Q: What does ML-HSE give for Ba7Hf4O17 (space group P21/c)?
A: The below-bandgap Fresnel reflectance is 0.103.